Estimates, from a fitted model

For each compound: ML-estimated highest optical phonon frequency [cm⁻¹]; ML-estimated formation enthalpy [eV per atom]; ML-estimated total thermal conductivity [W/(cm K)]; ML-estimated Debye temperature [K]; ML-estimated bulk modulus K [GPa]
Ti$_2$CSe (P6$_3$/mmc) 593 -1.21 0.22 620 172
Si$_6$N$_4$O$_2$ 960 -1.58 0.28 750 113
Fe$_{2.9}$Ti$_{0.1}$O$_4$ 648 -1.72 0.060 530 182
ErV$_2$CrO$_8$ 926 -2.75 0.037 440 106
BaS$_{0.04}$Se$_{0.96}$ (Fm$\bar{3}$m) 138 -2.33 0.038 210 41.7
Zn$_3$Co$_3$O$_8$ (Fd$\bar{3}$m) 640 -1.48 0.055 460 193
Na$_2$CaF$_4$ 391 -3.53 0.048 450 52
LiIn$_2$Rh 334 -0.51 0.60 270 105
ClBr 414 -0.12 0.012 130 7.5
CsNaMoO$_4$ 909 -2.21 0.014 240 27.7
Hf$_{0.99}$Zr$_{0.01}$SiO$_4$ (I4$_1$/amd) 1019 -3.56 0.12 620 247
I$_9$Mn$_2$Rb$_3$ (P6$_3$/mmc) 178 -1.15 0.0054 110 12.2
Ti$_{0.7}$Ru$_{0.3}$O$_2$ (Fd$\bar{3}$m) 777 -2.62 0.042 610 224
Li$_{0.1}$Na$_{0.9}$CNO 2172 -1.05 0.026 320 22.1
ZnCrO$_2$ (R$\bar{3}$m) 616 -1.90 0.066 480 152
Ba4CN4 1727 -0.82 0.014 190 43.4
AsIn$_3$P$_2$ 320 -0.35 0.18 280 65
ScMo$_6$S$_8$ (R$\bar{3}$) 427 -0.95 0.023 350 103
As2Ti3O11 995 -2.48 0.044 510 81
Cs$_3$NiHgCl$_6$ 318 -1.62 0.0047 130 17.3
RbNaPdC$_2$ (P$\bar{3}$m1) 1858 -0.04 0.029 230 35.1
CaZn$_2$Bi$_2$ 184 -0.40 0.021 190 47.2
Er$_2$Ge$_4$N$_6$C 1087 -0.67 0.048 440 120
Ca2MgS6W 460 -1.47 0.013 300 55